Neural-network predictions for real and hypothetical materials:

* R-3m MgCN2 (11-20)/P-43m Cu3TaS4 (100) interface: ML-r2SCAN+rVV10 with HSE06 band edges band offset VBM(film) − VBM(substrate) -0.30 eV
* R-3m CuCrO2 (1-102)/Fd-3m La2Hf2O7 (110) interface: ML-r2SCAN+rVV10 with HSE06 band edges band offset VBM(film) − VBM(substrate) 1.87 eV
* P4/nmm SnO (001)/I4/mmm Ba4As2O (001) interface: ML-r2SCAN+rVV10 with HSE06 band edges band offset VBM(film) − VBM(substrate) -0.02 eV
* P-3m1 Nd2O2Se (01-11)/F-43m CuBr (100) interface: ML-r2SCAN+rVV10 with HSE06 band edges (remark: 4f levels left out) band offset VBM(film) − VBM(substrate) -0.30 eV